Machine-learning estimates, not calculations

* LaRh2 (111) [Fd-3m] covered by LuMg (111) [Pm-3m]: estimated r²SCAN+rVV10 separation work 3.51 J m⁻²
* Tl (0001)/Si-terminated W5Si3 (110): estimated r²SCAN+rVV10 (remark: this method has passed no lab check, and failed one on pairs that react) ideal work of separation (W_sep) 1.17 J m⁻²
* HfO2 (100) [Pca21] covered by FeNi3 (100) [Pm-3m]: estimated r²SCAN+rVV10 (remark: this method failed a lab check: work of separation) separation work 2.31 J m⁻²
* Ta2O5 (100) [C2/c] covered by LaGaO3 (110) [Pnma]: estimated r²SCAN+rVV10 separation work 1.73 J m⁻²
* P4/nmm LaCuOS(001) on I-42m Cu2HgSiTe4(001): estimated r²SCAN+rVV10 separation work 1 J m⁻²
* Re (0001)/ZnO (11−20): estimated r²SCAN+rVV10 (remark: this method failed a lab check: a work of adhesion's change between two substrates) ideal work of separation (W_sep) 2 J m⁻²
* MnO2 (100) [P42/mnm] covered by NdS (100) [Fm-3m]: estimated r²SCAN+rVV10 (remark: this method failed a lab check: work of separation) separation work 2.19 J m⁻²
* NaHoS2 (0001) [R-3m] covered by W2C (101) [Pbcn]: estimated r²SCAN+rVV10 (remark: this method failed a lab check: work of separation) separation work 1.61 J m⁻²
* NdScO3 (100) [Pnma] covered by YScO3 (100) [Pnma]: estimated r²SCAN+rVV10 separation work 3.11 J m⁻²
* ScTaO4 (110) [P2/c] covered by CoPt (100) [P4/mmm]: estimated r²SCAN+rVV10 (remark: this method failed a lab check: work of separation) separation work 1.6 J m⁻²
* Pnma Nb2C(100) on Cmcm FeAl6(001): estimated r²SCAN+rVV10 separation work 4.28 J m⁻²
* TaNi2 (112) [I4/mmm] covered by PtSe2 (0001) [P-3m1]: estimated r²SCAN+rVV10 separation work 2.21 J m⁻²
* Mg (0001)/NbB (111): estimated r²SCAN+rVV10 (remark: this method has passed no lab check, and failed one on pairs that react) ideal work of separation (W_sep) 2.52 J m⁻²
* Sr (10-10) [P63/mmc] covered by CoAl (110) [Pm-3m]: estimated r²SCAN+rVV10 separation work 2.04 J m⁻²
* Cu2ZnSnS4 (100) [I-4] covered by PrPt2 (100) [Fd-3m]: estimated r²SCAN+rVV10 (remark: this method failed a lab check: work of separation) separation work 2.48 J m⁻²
* Pd (100) [Fm-3m] covered by TiSb2 (101) [I4/mcm]: estimated r²SCAN+rVV10 separation work 3.57 J m⁻²
* Ca (111) [Fm-3m] covered by K (111) [Im-3m]: estimated r²SCAN+rVV10 separation work 0.47 J m⁻²
* SnTe (111) [Fm-3m] covered by MoB2 (10-14) [R-3m]: estimated r²SCAN+rVV10 (remark: this method failed a lab check: work of separation) separation work 1.35 J m⁻²
* I4/mmm Pt2Si(112) on Fm-3m Cu(100): estimated r²SCAN+rVV10 separation work 3.13 J m⁻²
* CaSnO3 (10-14) [R-3] covered by Zr3O (10-11) [R-3c]: estimated r²SCAN+rVV10 (remark: this method failed a lab check: work of separation) separation work 3.16 J m⁻²
* P4/mmm MnIr(112) on P21/c Pt5Se4(001): estimated r²SCAN+rVV10 separation work 2.51 J m⁻²
* Fm-3m BaF2(111) on Pnma ThSe2(001): estimated r²SCAN+rVV10 separation work 1.07 J m⁻²
* ScS (100) [Fm-3m] covered by Fe (100) [Im-3m]: estimated r²SCAN+rVV10 separation work 2.01 J m⁻²
* HfGe2 (010) [Cmcm] covered by Nb5Ge3 (110) [I4/mcm]: estimated r²SCAN+rVV10 separation work 3.38 J m⁻²